# Approximate values from a learned model for materials that may not exist (not calculations)

With ML-r2SCAN with HSE06 band edges, we obtain for Nb3Ir on Si(001), with segregated Mo (remark: this method failed a lab check) a Schottky barrier Φn of 0.43 eV.
With ML-r2SCAN with HSE06 band edges, we obtain for V3Pd on ZnS(001) (remark: this method failed a lab check) a Schottky barrier Φn of 1.19 eV.
Calculations on NbIr on ZnO(0001) with ML-r2SCAN with HSE06 band edges (remark: this method failed a lab check) yield a Schottky barrier Φn of -0.55 eV.
Calculations on Sc2Sb on AlGaN2(10-10) with ML-r2SCAN with HSE06 band edges (remark: this method failed a lab check) yield a Schottky barrier Φn of 1.43 eV.
With ML-r2SCAN with HSE06 band edges, we obtain for NbS on Ge(110) (remark: this method failed a lab check) a Schottky barrier Φn of 0.49 eV.
With ML-r2SCAN with HSE06 band edges, we obtain for ZrCu5 on H-terminated diamond(111) (remark: this method failed a lab check) a Schottky barrier Φn of 4.53 eV.
Calculations on Y2Au on GaN(0001) with ML-r2SCAN with HSE06 band edges (remark: this method failed a lab check) yield a Schottky barrier Φn of 0.93 eV.
With ML-r2SCAN with HSE06 band edges, we obtain for TiSb2 on Si(111), with segregated Al (remark: this method failed a lab check) a Schottky barrier Φn of 0.50 eV.